Learned estimates of DFT results for real and hypothetical materials

ML-r2SCAN+rVV10 predicts that I4/mmm In(101)/P4/nmm BiOF(001) (remark: this method failed a lab check) has a separation work of 0.40 J m⁻².
ML-r2SCAN+rVV10 gives Im-3m Na(111)/Pm-3n V3Si(110) (remark: this method failed a lab check) a separation work of 1.33 J m⁻².
ML-r2SCAN0 predicts that PbCs2F6 in #164 has an ion-clamped dielectric constant of 2.17.
ML-r2SCAN+rVV10 with HSE06 band edges predicts that monolayer MoS2 on VN(100) (remark: this method failed a lab check) has an n-type SBH of 0.22 eV.
ML-DFT (r2SCAN) predicts that Sr3ScZn4 in P4/mmm has a predicted band gap E_g of 0.00 eV.
an ML model of the study of a defect (r2SCAN, against HSE06's band edges) predicts that interstitial H in InCdSbTe in #160 (remark: further charges may be stable) has a defect formation energy (DFE) with E_F at the center of the band gap, under defect-favoring growth conditions of 1.46 eV.
ML-r2SCAN+rVV10 predicts that Ga2In3Se6 in #157 has a formation energy per atom of -0.63 eV/atom.
ML-r2SCAN+rVV10 with HSE06 band edges predicts that a film of P4/nmm Ta2Se(001) on Pnma Sb2Se3(100) (remark: this method failed a lab check) has an n-type SBH of 0.01 eV.
ML-DFT (r2SCAN) gives Rh2Ga5Ag4 in #2 a formation energy per atom of -0.22 eV/atom.
ML-r2SCAN+rVV10 with HSE06 band edges gives Pd(001) on SrO-ended SrTiO3(001) (cubic perovskite structure) an n-type SBH of 1.50 eV.
ML-hybrid DFT (HSE06) predicts that a (010) slab of magnesium orthogermanate in #61 (from the bulk band edges) has an ionization potential (IP) of 7.81 eV.
ML-r2SCAN with HSE06 band edges gives an As vacancy defect in MgSiAsN in #9 (remark: further charges may be stable) a (0/-1) CTL above the VBM of 1.66 eV.